{"compound": "orthorhombic Y7Ag2Ga2", "space_group": "Imm2", "method": "ML-r²SCAN", "formation energy from the elements [eV per atom]": -0.37}
{"compound": "non-crystalline Ga0.46Si0.28Sn0.13In0.13Ox", "method": "ML-r2SCAN+rVV10", "remark": "a learned potential made the glass", "modulus of elasticity [GPa]": 97}